{"formula": "Ti2Ni9Ga", "sg": "P4/mmm", "xc": "ML-r²SCAN", "Fermi velocity v_F (rms) [×10⁵ m/s]": 2.27}
{"formula": "tetragonal Pd4Pt8Sr", "sg": "No. 139", "xc": "ML-r²SCAN", "Fermi velocity v_F (rms) [×10⁵ m/s]": 2.93}
{"formula": "trigonal BaCa4Sr2", "sg": "No. 156", "xc": "ML-r²SCAN", "Fermi velocity v_F (rms) [×10⁵ m/s]": 2.22}
{"formula": "tetragonal Mg4MoRh5", "sg": "No. 123", "xc": "ML-r²SCAN", "Fermi velocity v_F (rms) [×10⁵ m/s]": 5.30}
{"formula": "monoclinic Ni2TiY", "sg": "No. 11", "xc": "ML-r²SCAN", "Fermi velocity v_F (rms) [×10⁵ m/s]": 2.92}
{"formula": "trigonal AuGa6Sr2", "sg": "No. 164", "xc": "ML-r²SCAN", "Fermi velocity v_F (rms) [×10⁵ m/s]": 7.08}
{"formula": "tetragonal Al2La3Mg", "sg": "No. 123", "xc": "ML-r²SCAN", "Fermi velocity v_F (rms) [×10⁵ m/s]": 3.44}
{"formula": "cubic AgCuSb", "sg": "No. 216", "xc": "ML-r²SCAN", "Fermi velocity v_F (rms) [×10⁵ m/s]": 10.7}